Estimates, from a fitted model

Columns: ML-estimated band gap [eV]; ML-estimated thermal conductivity k [W/(m K)]; ML-estimated formation enthalpy [eV per atom]
sodium potassium chloride (Na$_{0.9}$K$_{0.1}$Cl), 8.28 3.7 -2.15
mercury bismuth bromide (Hg$_3$Bi$_2$Br$_9$), 2.80 0.35 -0.67
Ca$_9$MgNb$_2$Ru$_6$O$_{27}$, 0.73 2.4 -2.45
NH$_4$MgCl$_3$, 6.93 1.6 -1.13
lead manganese selenide (Pb$_{0.94}$Mn$_{0.06}$Se) (Fm$\bar{3}$m, no. 225), 0.31 1.4 -0.50
Ba$_2$CdTeS$_6$, 2.24 0.77 -1.16
La2SeS2, 2.64 2.0 -2.49
Cs$_2$AgBiI$_{0.32}$Br$_{5.68}$, 2.19 0.31 -1.24
Ba$_2$P$_2$ZnO$_8$, 6.20 1.7 -2.97
Cs2BaTi2Se11, 1.36 0.46 -1.09
rubidium lithium scandium chloride (Rb$_2$LiScCl$_6$), 5.77 1.1 -2.37
K2SrGe3Se8, 2.25 0.70 -0.91
indium sulfide (InS$_3$), 2.19 2.0 -0.52
PtSeO, 1.02 10 -0.43
barium indium nickel oxide (BaIn$_2$NiO$_5$), 1.92 2.9 -2.00
Cs$_2$Cr$_{0.06}$AgSb$_{0.94}$Br$_6$, 2.07 0.39 -1.23
lanthanum yttrium silver oxide (La$_{0.95}$Y$_{0.05}$Ag$_2$O$_4$), 0.93 2.2 -1.53
SrTiSi$_3$O$_9$, 4.38 2.7 -3.23
Cd0.1934Ge0.0416Se0.9912Zn0.7738, 2.27 3.1 -0.80
Tb(AgSe)$_3$, 1.08 0.45 -0.83
RbEr2CuSe4, 1.68 1.3 -1.69
Sm$_4$Pb$_2$O$_9$F$_2$, 2.75 2.1 -2.93
In2FeSe0.22S3.78, 1.38 2.1 -0.69
CsAsSe$_6$, 1.74 0.56 -0.38